Estimated by a model fitted to DFT

compound & symmetry & case & theory & remark & result \\
\hline
4H-SiC & P63mc & Ag on the C sublattice as a nearest neighbour of the C vacancy & surrogate HSE06 & - & neutral binding energy 4.02 eV \\
low quartz (SiO2) & - & Al on Si's site next to I on O's site & ML-predicted HSE06 & shallow levels aren't counted & thermodynamic +1/0 level above the valence band 1.87 eV \\
rock-salt MgO & - & Sc on Mg's site next to Zr on Mg's site & ML-predicted HSE06 & - & binding energy (positive if they attract) (Sc_Mg(+1) + Zr_Mg(0) → Sc_Mg–Zr_Mg(+1)) 0.3 eV \\
zinc-blende AlAs & F-43m & Br on As's site next to Sn on Al's site & ML-estimated HSE06 & shallow levels aren't counted & E(+1/0) − E_VBM 1.97 eV \\